Neural-network predictions for real and hypothetical materials

According to ML-r²SCAN on a learned potential's paths, Ge interstitial migration in Cr7Ge (Pm-3) (path: the easiest) has an activation barrier for hopping of 0.74 eV.

According to ML-r²SCAN+rVV10, α-Ga(001)/orthorhombic BaSiO3(001) (remark: this method failed a lab check) has a work of separation (WoS) of 0.70 J m⁻².

At the ML-r2SCAN level, LaGdHf2O7 (Imma) (at 300 K) shows a phonon thermal conductivity of the isotopically pure crystal of 1.68 W/(m K).

According to ML-r2SCAN, the (120) surface of Na3SbO4 (Pmn21) has a specific surface energy of 0.48 J m⁻².

According to an ML model of a dielectric-dependent hybrid with spin–orbit coupling, the interface of SrHfxSn1−xO3 (x = 0.5) with NaNbO3 on a (001) GdScO3 substrate (remark: this method failed a lab check) has a conduction band step from SrHf0.5Sn0.5O3 to NaNbO3 of -3.04 eV.

According to ML-r2SCAN, amorphous Al2O3 with a crystalline NbAl metal gate, with 7 O/nm² at the interface (remark: a learned potential made the glass) has a rigid work of separation of 2.06 J m⁻².

According to ML-r²SCAN with HSE06 band edges, V3Rh on ZnSe(110) (remark: this method failed a lab check) has a Schottky barrier height for electrons of 0.75 eV.

According to ML-r²SCAN+rVV10, Tm3ScAg4Te8 (P-421m) (remark: 4f levels left out) has a predicted electronic band gap of 1.01 eV.

At the ML-PBEsol level, a (1 0 0) slab of BaCaPt4 (F-43m) shows a WF of 3.02 eV.

According to ML-r2SCAN, a-(Nb2O5)0.46(SiO2)0.365(ZrO2)0.175 (remark: a learned potential made the glass) has a zero-frequency dielectric constant of 15.4.

At the ML-r²SCAN+rVV10 level, a (1 1 0) slab of CsGeH3 (P2_1/m) shows a specific surface energy of 0.18 J m⁻².

At the ML-r²SCAN+rVV10 level, orthorhombic Pd3B(010)/orthorhombic ZrGe2(010) (remark: this method failed a lab check) shows a work of separation (WoS) of 3.29 J m⁻².

At the ML-r2SCAN level, Mn9Mo2WS18 (I-42m) shows a predicted electronic band gap of 0.00 eV.

According to ML-r2SCAN, SrCu2GeS4 (Cmm2) has a mh* of 0.99 m_0.

According to ML-r2SCAN, SrSc2OsSb (P4/nmm) has a plasma frequency of 2.59 eV.

At the ML-r²SCAN+rVV10 level, RaSr2Te3 (P-3m1) shows a conduction-band effective mass of 0.38 m_0.

At the ML-r2SCAN level, the Sr_Ir + Ir_Sr antisite pair in Sr3GdIr2O9 (P4/nmm) (charge: 0) shows an energy cost of swapping two nearby atoms of 4.49 eV.

At the ML-r2SCAN level, Zr4Ag3In (Pmm2) shows a formation energy from the elements of -0.10 eV/atom.

At the ML-r²SCAN with HSE06's shift level, a-(WO3)0.844(B2O3)0.156 (remark: a learned potential made the glass; this method failed a lab check) shows a predicted Tauc optical gap of 4.05 eV.

At the ML model of the study of a defect (r²SCAN, against HSE06's band edges) level, an Ir interstitial defect (Ir_i) in MgZrO3 (R3c) (remark: further charges may be stable) shows a defect formation energy at mid-gap under the most favorable growth conditions of 4.80 eV.

At the ML-r²SCAN+rVV10 level, a (0 1 1) slab of AgCOCl3 (P2_1/c) shows a specific surface energy of 0.16 J m⁻².

According to an ML model of a dielectric-dependent hybrid with spin–orbit coupling, KTa0.25Nb0.75O3/Ba0.5Sr0.5Hf0.25Ti0.75O3 on BaTiO3(001) (remark: this method failed a lab check) has a conduction band step from KTa0.25Nb0.75O3 to Ba0.5Sr0.5Hf0.25Ti0.75O3 of 0.54 eV.

At the ML-r2SCAN level, an isolated Ga impurity in fcc Rh shows a heat of solution with respect to the pure elemental solute of -1.23 eV.

According to ML-r²SCAN+rVV10 with HSE06 band edges, single-layer MoTe2 supported on Ti(11-20) (remark: this method failed a lab check) has a Schottky barrier height for electrons of 0.82 eV.

At the ML model of a learned potential level, a-Ge47Se53 (at.%) shows a mass density ρm of 4.60 g/cm³.

At the ML-r2SCAN level, Hf3ZrTa16As16 (R-3m) shows a predicted electronic band gap of 0.00 eV.

At the ML-r²SCAN+rVV10 with HSE06 band edges level, cubic CdF2(111) covered by A15 Nb3Te(110) (remark: this method failed a lab check) shows a Schottky barrier height for electrons of 0.16 eV.

According to an ML model of the study of adsorption in HSE06 (starting from r²SCAN's structures), a (0001) slab of MgSc3Al16 (P-3) has an OH adsorption energy (HSE06) of -1.01 eV.

According to ML-r2SCAN, the CdTe(110)–HfZn2 interface has a specific interface energy γi of 0.61 J m⁻².

According to ML-r²SCAN+rVV10 with HSE06 band edges, P-4m2 HgCdTe2(001) [zincblende (100)] on P63mc GaN(11-20) has a valence band step from GaN to HgCdTe2 of 1.14 eV.

According to ML-r2SCAN, MgAl2GeP4 (Pmc2_1) has a modulus of rigidity of 42.4 GPa.

According to ML-r²SCAN+U, ZnNi2AsO6 (P1) has a bulk modulus B0 of 189 GPa.